Surrogate-model predictions

ML-DFT-HSE06 gives a W atom occupying a Hf lattice site paired with a Mo atom occupying a Hf lattice site (W_Hf–Mo_Hf) in m-HfO2 (remark: shallow levels aren't counted) a charge-state transition level (+2/+1) referenced to the VBM of 3.11 eV.